Predictions of a model fitted to DFT for known or invented materials (not first-principles results).

| Crystal | Symmetry | Functional | Remark | Result |
|---|---|---|---|---|
| Ba3MgO4 | Cmmm | ML-DFT-r2SCAN | - | static dielectric constant 44.2 |
| amorphous Si84Mg16 oxide | - | ML-DFT-r2SCAN | a learned potential made the glass | formation energy -2.91 eV/atom |
| CaMnAl2O6 | P212121 | ML-r²SCAN+U | without LO-TO splitting | highest zone-center phonon frequency 818 cm-1 |
| non-crystalline Te0.57W0.22Ti0.17Bi0.04Ox | - | ML-r²SCAN with HSE06's shift | a learned potential made the glass; this method failed a lab check | predicted Tauc gap 3.59 eV |